Compound, Space group, System, Method, Remark, Result
Y4Ir2Cu intermetallic, R-3m, (01-15) facet, ML-r²SCAN, -, specific surface energy 1.17 J m-2
monolayer α-In2Se3 (tetrahedral In down) on Bi(01-12), -, -, ML-r2SCAN+rVV10 with HSE06 band edges, this method failed a lab check, barrier height Φ_Bn 0.29 eV
a-Cu0.61Ti0.39, -, -, ML-r²SCAN, a learned potential made the glass, energy of formation 0.01 eV per atom
non-crystalline GeHfTiTeOx (Ge:Hf:Ti:Te = 74:12:11:3), -, -, ML-r²SCAN, a learned potential made the glass, total dielectric constant (electronic + ionic) 8.0